Output of a DFT surrogate for known or invented materials (not first-principles results):

Fe3W deposited on a-Al2O3, interfacial oxygen 7 nm⁻² / ML-r²SCAN (remark: a learned potential made the glass; this method failed a lab check) / effective work function: 5.21 eV
Ru3Mo deposited on a-ZrO2 / ML-r²SCAN (remark: a learned potential made the glass; this method failed a lab check) / effective work function: 4.36 eV